Task: estimate the ML-r2SCAN meta-GGA result for a (211) slab of La₃Al₁₀Cu₂Os (space group I4/mmm).
Answer: E_vac − E_F 3.73 eV

Task: estimate the ML-r2SCAN+rVV10 result for Cs₂Ca₃Ti₄O₁₁(OH)₂ (space group Cmcm).
Answer: formation energy -2.97 eV atom⁻¹

Task: estimate the ML-r2SCAN meta-GGA result for a (110) slab of Mn₂FeNi (space group P4mm).
Answer: E_vac − E_F 4.45 eV

Q: What does ML-HSE06 hybrid DFT give for Ti₂Cr₃Te₃Se₃S₁₃ (space group P1̄)?
A: The high-frequency relative permittivity is 9.1.

Task: estimate the ML-r2SCAN meta-GGA result for Zr₁₂In₃Sb (space group Pmmm).
Answer: resistivity ρ at 300 K 78 μΩ·cm

Q: What does ML-r2SCAN+rVV10 give for Ba4Pt2Te (space group Pnma)?
A: The predicted E_g is 0.00 eV.

Q: What does ML-r2SCAN meta-GGA give for a neutral vacancy on the Te sublattice in Ho₂TeS (space group Cmcm) (Te-rich)?
A: The defect formation energy is 3.95 eV.

Q: What does ML-r2SCAN meta-GGA give for Sr and Zr on each other's sites in SrZr2 (space group Fd-3m) (charge: 0)?
A: The energy cost of swapping two nearby atoms is 1.15 eV.

Q: What does ML-r2SCAN meta-GGA give for a neutral vacancy on the Ge sublattice in Ti₂GeN (space group P6₃/mmc) (Ge-rich)?
A: The defect formation energy is 1.40 eV.

Task: estimate the ML-r2SCAN meta-GGA result for a Ru₃W electrode on amorphous SiO₂ (remark: a learned potential made the glass).
Answer: rigid work of separation 1.01 J m-2

Task: estimate the ML-RPBE result for a (101̄4) slab of Ti₃C₂Pt (space group P3̄m1).
Answer: DFT-RPBE adsorption energy E_ads of Cl -1.85 eV

Q: What does ML-r2SCAN meta-GGA give for CaPt2Sn2 (space group P21/m)?
A: The resistivity ρ at 300 K is 27.3 μΩ·cm.

Task: estimate the ML-HSE06 hybrid DFT result for Ti₂(BO₄)(SbO₄) (space group P2₁/c).
Answer: predicted E_g 3.80 eV

Q: What does ML-r2SCAN with HSE06 band edges give for F on O's site in YBO2Se (space group Cmc21) (remark: further charges may be stable)?
A: The (-1/0) CTL above the VBM is 2.79 eV.

Task: estimate the ML-r2SCAN meta-GGA result for Sc₅Sn₃ in contact with AlGaSb₂(001).
Answer: specific interfacial energy -0.15 J m-2

Q: What does ML-r2SCAN+rVV10 give for VN(100) [Fm3̄m] on a BaAg₅(101̄0) [P6/mmm] substrate (remark: this method failed a lab check)?
A: The work of separation per unit area is 1.24 J m-2.